Machine-learning estimates for known or invented materials (not calculations):

the vanadium zinc gallium oxide V12ZnGa6O30 in Pmma, No. 51 was studied in ML-r2SCAN+U, where its calculated density equals 5.12 g/cc.
RhNiIO6 in P-31c was studied in ML-r2SCAN+U shifted to the HSE06 gap, where its refractive index at 589 nm (E ⊥ c) equals 2.53.